Compound; Space group; Functional; ρ0λ along the best axis [×10⁻¹⁶ Ω m²]
Zr2ScTa2Al; P-6m2; ML-r2SCAN meta-GGA; 15.2
Mn2Fe2Ag5Sb5; R-3m; ML-r2SCAN meta-GGA; 25.7
Zr2CoSn6; Cmmm; ML-r2SCAN meta-GGA; 18.3
MgAgAuIn2; Cmcm; ML-r2SCAN meta-GGA; 11.1
Sr2CaMg9; R-3m; ML-r2SCAN meta-GGA; 15.2
Ti4CoIr; Pmn2_1; ML-r2SCAN meta-GGA; 16.3
Hf2Nb2Pd; C2/m; ML-r2SCAN meta-GGA; 9.5
ZrCo6Al5; Cmmm; ML-r2SCAN meta-GGA; 12.9
V4IrPt5; P4/mmm; ML-r2SCAN meta-GGA; 8.1
Pd6InS2; I4mm; ML-r2SCAN meta-GGA; 18.1
Ga3Co; P4/nmm; ML-r2SCAN meta-GGA; 13.0
CaSiMoPPt2; P4/nmm; ML-r2SCAN meta-GGA; 16.0
Al3Zn3Sn; P-1; ML-r2SCAN meta-GGA; 8.7
Mg2Pd9Zn; P4/mmm; ML-r2SCAN meta-GGA; 8.5
Ag2TiAl; Pmm2; ML-r2SCAN meta-GGA; 12.6
Mg2W; Fddd; ML-r2SCAN meta-GGA; 13.4
SrY5Se8; I-4; ML-r2SCAN+rVV10; 39.1
PdGa2Ge; Cmcm; ML-r2SCAN meta-GGA; 11.6
BaAlBr6; R-3m; ML-r2SCAN meta-GGA; 35.9
Ag2Ge5Al; Pbam; ML-r2SCAN meta-GGA; 14.0
MoCo6Al5; Cmmm; ML-r2SCAN meta-GGA; 14.0
Ti3TeSe6; R-3; ML-r2SCAN meta-GGA; 39.0
Ti25Al4In6P5; P3m1; ML-r2SCAN meta-GGA; 22.5
CaIrGaSn; C2/m; ML-r2SCAN meta-GGA; 11.7
Ba6Si3Bi3PtAu21; P-3m1; ML-r2SCAN meta-GGA; 22.4
Sc4Ir2Au3; P-3m1; ML-r2SCAN meta-GGA; 16.1
Zr2Sc7Al7Pd; P6/mmm; ML-r2SCAN meta-GGA; 19.0
Ba2Ag2Sc; C2/m; ML-r2SCAN meta-GGA; 26.9
SrB6Si2; P4/mmm; ML-r2SCAN meta-GGA; 20.4
ZrRuB; C2/m; ML-r2SCAN meta-GGA; 10.8
Nb4WMo3; P4/mmm; ML-r2SCAN meta-GGA; 6.79
Gd3Pt2Ga2Ge4; Immm; ML-r2SCAN meta-GGA; 21.3